ML-HSE06 hybrid DFT gives Te-site As in Cu$_{2}$CdSiTeSe$_{3}$ in Cm, monoclinic (remark: further charges may be stable) a (0/1−) charge transition level above the VBM of 0.30 eV. ML-HSE06 hybrid DFT predicts that Be-site Ca in BeSiAsP in Cc, monoclinic (remark: further charges may be stable) has a (0/1−) charge transition level above the VBM of 1.96 eV. ML-DD-RSH-CAM gives Ag on the Al site in AgAlS$_{2}$ in Pna2$_{1}$, orthorhombic (remark: further charges may be stable) a (0/1−) charge transition level above the VBM of 1.14 eV. ML-DD-RSH-CAM predicts that Al-site Mg in Al$_{4}$SbAs$_{3}$ in P-43m, cubic (remark: further charges may be stable) has a (0/1−) charge transition level above the VBM of 0.15 eV. ML-r2SCAN with HSE06 band edges gives K on Ba's site in BaSi6ON8 in Imm2 (remark: further charges may be stable) a (0/1−) charge transition level above the VBM of 1.07 eV. ML-r2SCAN+rVV10 with HSE06 band edges gives S vacancy in YAgSnS4 in Imma (remark: further charges may be stable) a (0/1−) charge transition level above the VBM of 1.15 eV. ML-HSE06 hybrid DFT gives P-site C in Sr$_{2}$AlGeP in P2$_{1}$/m, monoclinic (remark: further charges may be stable) a (0/1−) charge transition level above the VBM of 0.27 eV. ML-r2SCAN with HSE06 band edges predicts that O-site Pb in Sr$_{5}$Ga$_{6}$O$_{14}$ in P2$_{1}$/c, monoclinic (remark: further charges may be stable) has a (0/1−) charge transition level above the VBM of 3.75 eV. ML-HSE06 hybrid DFT gives C on Sb's site in Hf2Pd2InSb in I-42d (remark: further charges may be stable) a (0/1−) charge transition level above the VBM of 0.09 eV. ML-r2SCAN with HSE06 band edges gives Si-site Mg in Cu$_{2}$BeSiSe$_{4}$ in I-42m, tetragonal (remark: further charges may be stable) a (0/1−) charge transition level above the VBM of 0.06 eV. ML-DD-RSH-CAM gives a S monovacancy in Mg$_{4}$CdS$_{5}$ in P3m1, trigonal (remark: further charges may be stable) a (0/1−) charge transition level above the VBM of 4.15 eV. ML-r2SCAN with HSE06 band edges predicts that Ni on V's site in V2Ni3S8 in Pbam (remark: further charges may be stable) has a (0/1−) charge transition level above the VBM of 0.81 eV. ML-HSE06 hybrid DFT predicts that Ge-site B in CaGeSiO$_{5}$ in C2/c, monoclinic (remark: further charges may be stable) has a (0/1−) charge transition level above the VBM of 1.39 eV. ML-r2SCAN with HSE06 band edges predicts that W on Nb's site in YNbO4 in I41/a (remark: further charges may be stable) has a (0/1−) charge transition level above the VBM of 5.18 eV. ML-HSE06 hybrid DFT gives interstitial H in TmMoO4F in C2/m (remark: further charges may be stable; 4f levels left out) a (0/1−) charge transition level above the VBM of 5.00 eV. ML-r2SCAN with HSE06 band edges predicts that Se-site F in Gd$_{4}$V$_{3}$O$_{4}$Se$_{5}$ in R-3m, rhombohedral (remark: further charges may be stable) has a (0/1−) charge transition level above the VBM of 2.20 eV.